Approximate values: calculated results with some random noise added.

The approximate r2SCAN with HSE06 band edges functional places the p-type barrier height for VRh₃ in contact with α-Ga₂O₃(0001) (remark: this method failed its lab check) at about 4.0 eV.
Checked the approximate r2SCAN with HSE06 band edges p-type barrier height for PtSb in contact with GaN(0001) (remark: this method failed its lab check) and got about 2.22 eV.
Estimated p-type barrier height for ML arsenene on a Pt(111) electrode (remark: this method failed a lab check: a barrier's change between two contacts, against spectra) (approximate r2SCAN+rVV10 with HSE06 band edges): about 1.2 eV.
The approximate r2SCAN with HSE06 band edges data give the p-type barrier height for ScNiSi in contact with O-terminated diamond(110) (remark: this method failed its lab check) as about 0.91 eV.
When Pm-3m VRh₃(111)/P-3m1 SnS₂(0001) (remark: this method failed a lab check: a barrier's change between two metals on one substrate) is treated with approximate r2SCAN+rVV10 with HSE06 band edges, the p-type barrier height is 1.46 eV.
Estimated p-type barrier height for ML BiOBr on a Sc(0001) electrode (remark: this method failed a lab check: a barrier's change between two contacts, against spectra) (approximate r2SCAN+rVV10 with HSE06 band edges): 3.42 eV.
System: P6₃/mmc RhTe(10-10)/F-43m CdTe(110) (remark: this method failed a lab check: a barrier's change between two metals on one substrate); functional: approximate r2SCAN+rVV10 with HSE06 band edges; p-type barrier height: about 0.6 eV.
The entry for P4/mcc NbTe4(100) on P-4m2 InGaP2(100) [zincblende (110)] (remark: this method failed a lab check: a barrier's change between two metals on one substrate) records the approximate r2SCAN+rVV10 with HSE06 band edges p-type barrier height as 0.7 eV.
With the approximate r2SCAN+rVV10 with HSE06 band edges functional, the p-type barrier height for I4/mmm WSi₂(101)/R3m MoS₂(0001) (remark: this method failed a lab check: a barrier's change between two metals on one substrate) works out to 0.6 eV.
[approximate r2SCAN+rVV10 with HSE06 band edges] The p-type barrier height for ML MoSe₂ on an Au(100) electrode (remark: this method failed a lab check: a barrier's change between two contacts, against spectra) is about 1.3 eV.
Applied to P4/mmm PdHg(101)/Fm-3m HfO₂(111) (remark: this method failed a lab check: a barrier's change between two metals on one substrate), approximate r2SCAN+rVV10 with HSE06 band edges gives the p-type barrier height as about 3.8 eV.
The approximate r2SCAN with HSE06 band edges prediction for the p-type barrier height of Zr in contact with Si(111) is about 1.15 eV.
For the 4H-SiC–amorphous Al₀.₆Be₀.₄O₁.₃ interface (remark: a learned potential made the glass), we find the approximate r2SCAN with hybrid band edges VBO (barrier for holes from the semiconductor into the insulator) to be 3.27 eV.
The entry for P6₃/mmc Ti₂AlN(0001)/Cmc2₁ Rb₂S₃(010) (remark: this method failed a lab check: a barrier's change between two metals on one substrate) records the approximate r2SCAN+rVV10 with HSE06 band edges p-type barrier height as 1.64 eV.
Using approximate r2SCAN+rVV10 with HSE06 band edges, we find that the p-type barrier height for Pm-3m Ni₃Si(100)/P4₂/mmc PtS(101) (remark: this method failed a lab check: a barrier's change between two metals on one substrate) is about 0.57 eV.
The approximate r2SCAN with HSE06 band edges number for the p-type barrier height of a crystalline ZrN gate electrode on amorphous Al₂O₃ (remark: a learned potential made the glass; doubtful) is about 5.33 eV.
With approximate r2SCAN with hybrid band edges, the VBO (barrier for holes from the semiconductor into the insulator) for the GaN–amorphous Ga₀.₅Ta₀.₅O₁.₄₅N₀.₃₆ interface (remark: a learned potential made the glass) is -0.09 eV.
